# Machine-learning estimates (not calculations)

According to ML-r²SCAN+rVV10 with HSE06 band edges, GaN(10−10) covered by Ir(001) has an Ec − EF at the interface of 1.65 eV.
According to ML-r²SCAN+rVV10 with HSE06 band edges, NaF(001) covered by Cu(001) has an Ec − EF at the interface of 3.98 eV.
At the ML-r²SCAN+rVV10 with HSE06 band edges level, Li2SiO3(100) covered by Ru(0001) shows an Ec − EF at the interface of 3.27 eV.
According to ML-r²SCAN+rVV10 with HSE06 band edges, CuZn(110) on Si3N4(0001) (α-silicon nitride structure) has an Ec − EF at the interface of 3.96 eV.
At the ML-r²SCAN+rVV10 with HSE06 band edges level, diamond-type C(110) covered by Pt(001) shows an Ec − EF at the interface of 3.99 eV.
According to ML-r²SCAN+rVV10 with HSE06 band edges, TiAl(101) on Sr2TiO4(001) (K2NiF4 structure) has an Ec − EF at the interface of -0.24 eV.
According to ML-r²SCAN+rVV10 with HSE06 band edges, NaCl(110) covered by Sr(111) has an Ec − EF at the interface of 1.02 eV.
At the ML-r²SCAN+rVV10 with HSE06 band edges level, YTaO4(010) covered by Zn(0001) shows an Ec − EF at the interface of 1.04 eV.